Estimates only: a machine-learned model predicted what each named method would give, and no value below is a calculation or measurement. Some random noise has been added.

Result for an interface holding sulfur at a coverage of 1/4 ML between Be (0001) and B-ended aluminium diboride-type NbB₂ (0001) (remark: this method has passed no lab check, and failed one on pairs that react), ML-estimated r2SCAN+rVV10 level, relaxed separation work (lower of the values for leaving the impurity on the film or on the substrate): 0.3 J m-2.
For rock salt-type HfC (001) covered first with 1.9 atoms/nm² of zirconium and then with Sn (100) (remark: not checked against measurements), ML-estimated r2SCAN gives the relaxed work of separation as about 1.6 J m-2.
ML-estimated r2SCAN | an interface holding hydrogen at a coverage of 1/3 ML between Pd (001) and ζ-Fe2N-type W₂C (111) (remark: not checked against measurements) | work of separation after relaxation | 2.9 J m-2
Within ML-estimated r2SCAN+rVV10, the work of separation (relaxed separated slabs minus the joined interface, per unit area, with the impurity on its preferred side) for an overlayer of Ag (111) on K2NiF4-type Sr₂TiO₄ (001) with a sheet density of 1.3e15 sulfur atoms per cm² at the buried interface (remark: this method failed a lab check: a work of adhesion's change between two substrates) comes to 1.0 J m-2.
If you need the relaxed adhesion energy (work per area to split the interface, minimized over which surface keeps the impurity) for the Sb (0001)/Zr-ended aluminium diboride-type ZrB₂ (0001) stack with boron at a dose of 9.6e14 cm^-2 between the layers (remark: not checked against measurements), ML-estimated r2SCAN gives about 1.67 J m-2.
For the interfacial work of separation for rock salt-type MgO (110) covered first with 1.0e15 sulfur atoms per square centimetre and then with Ta (110) (remark: not checked against measurements), the ML-estimated r2SCAN value is about 0.66 J m-2.
Using ML-estimated r2SCAN, we find that the relaxed interfacial work of separation for Ag (001) deposited over fluorine at a coverage of 1.00 ML on TiSi₂ (111) (C49 type) (remark: not checked against measurements) is 0.5 J m-2.
According to ML-estimated r2SCAN, the work of separation (relaxed separated slabs minus the joined interface, per unit area, with the impurity on its preferred side) for Bi (0001) deposited over carbon at 1.75 monolayer coverage on HfO₂ (110) (polar orthorhombic hafnia type) (remark: not checked against measurements) equals 0.17 J m-2.
In the case of a layer of Pd (111) on a substrate of delafossite-type PtCoO₂ (011̄2) with oxygen at 12.6 atoms per nm² sandwiched between them (remark: not checked against measurements), the relaxed work of adhesion from ML-estimated r2SCAN is 1.4 J m-2.
[ML-estimated r2SCAN] The work of adhesion (energy per area to part the interface into relaxed surfaces, leaving the impurity where the energy is lower) for the Sb (0001)/fluorite-type CoSi₂ (110) stack with 10.0 hydrogen atoms per square nanometre between the layers (remark: not checked against measurements) is 0.3 J m-2.
In the case of Tl (0001) on Al-ended aluminium diboride-type AlB₂ (0001) with carbon at a dose of 7.2e14 cm^-2 between them (remark: this method has passed no lab check, and failed one on pairs that react), the relaxed work of separation (impurity left on the energetically preferred surface) from ML-estimated r2SCAN+rVV10 is about 1.0 J m-2.
